Estimates for ideal, clean interfaces

| Crystal | Theory | Separation work [J/m^2] |
|---|---|---|
| Fm-3m Au(100) on Fm-3m Co2FeAl(100) | ML-estimated r²SCAN+rVV10 | 3.99 |
| LiGa(110) on NiSb2(101) | ML-estimated r²SCAN+rVV10 | 1.25 |